Please note that all values here are machine-learned estimates of the indicated method's results, not actual calculations or measurements. Some random noise has been added.

We consider monolayer WSe2 with a single Zn adatom sitting right next to a single In atom replacing W, for which the ML-estimated HSE06 binding energy (drop in energy from two distant neutral defects to one neutral pair) is 1.7 eV.
Using ML-estimated HSE06, we find that the binding energy (energy released when two neutral defects form a neutral pair) for interstitial Hf trapped at a single O vacancy in ZnO is 1.1 eV.
ML-estimated HSE06 neutral complex binding energy for a pair of adjacent defects in rutile TiO2 comprising the H_i defect and one Ti atom in an interstitial position: about -0.15 eV.
Here the defect-pair binding energy (all species neutral, positive for attraction) for the first-neighbour pair formed by one Br atom in place of a host P atom and the Pt interstitial in GaP is given by ML-estimated HSE06 as about 0.98 eV.
The table lists the ML-estimated HSE06 neutral-pair binding energy for the nearest-neighbour pair of Be at a site normally held by Si and one Cu atom in an interstitial position in SiC (F-43m) as 3.24 eV.
For reference, the ML-estimated HSE06 neutral binding energy (referenced to the two isolated neutral defects, positive if pairing is favoured) for a single Sr atom replacing Ge adjacent to Zn at an interstitial site in quartz-type GeO2 is 6.4 eV.
For a pair of adjacent defects in zinc-blende GaSb comprising Ge substituting for Ga and H on the Sb sublattice, the binding energy (cost of moving the two defects far apart, all species neutral) expected from ML-estimated HSE06 is 1.3 eV.
For the nearest-neighbour pair of N at a site normally held by As and the In vacancy in In0.5Ga0.5As, with In and Ga in alternate (001) planes (the real alloy is mostly random), ML-estimated HSE06 gives the neutral-state binding energy as about -0.09 eV.
We consider a defect pair in GaN with Pd substituting for Ga next to Br on the N sublattice, for which the ML-estimated HSE06 pairing energy (isolated neutral defects minus neutral pair, positive if bound) is 2.53 eV.
The ML-estimated HSE06 value of the neutral-state binding energy for interstitial vanadium as a nearest neighbour of one Cr atom in an interstitial position in zinc-blende BAs is 0.8 eV.
Using ML-estimated HSE06, we find that the binding energy (drop in energy from two distant neutral defects to one neutral pair) for the 1NN complex of Cu on the Ga sublattice with one Pt atom in an interstitial position in InGaAs2 is 1.2 eV.
The ML-estimated HSE06 defect binding energy (pair and separate parts all uncharged, positive means bound) for the nearest-neighbour pair of an interstitial Hf atom and one Cr atom in an interstitial position in GaN is about 1.8 eV.
Entry for interstitial Ta and the Ge_W substitutional defect in adjacent positions in the WS2 (P63/mmc) lattice: ML-estimated HSE06 complex binding energy (sum of the two neutral formation energies minus that of the neutral pair) = about 2.5 eV.
Turning to Br occupying one O site as a nearest neighbour of Cl substituting for O in quartz-type GeO2, the ML-estimated HSE06 neutral complex binding energy amounts to 0.2 eV.
Note on the Fe_i defect paired with one Sb atom in place of a host N atom at nearest-neighbour distance in BN (P63/mmc): pair binding strength (energy by which the neutral pair lies below its separate neutral constituents) with ML-estimated HSE06 is 0.9 eV.
Q: What is the ML-estimated HSE06 neutral-state binding energy for an extra Nb atom between lattice sites and substitutional Te on the O site side by side in litharge-type SnO? A: -0.6 eV.
For the pair dissociation energy (energy needed to split the neutral pair into isolated neutral defects) of the Cl interstitial in the first coordination shell of an extra Cr atom between lattice sites in CdTe (F-43m), ML-estimated HSE06 yields 1.60 eV.
Modelling the first-neighbour pair formed by the As-on-Zn substitution and an interstitial Zn atom in ZnS with ML-estimated HSE06, one finds that the binding energy (cost of moving the two defects far apart, all species neutral) is 2.2 eV.
